Calculated results with some random noise added

Q: What does approximate HSE06 give for Nb on the Ge site paired with a Ge vacancy, q = -3 in rutile GeO2?
A: The migration barrier (along [0 0 1]) is 4.39 eV.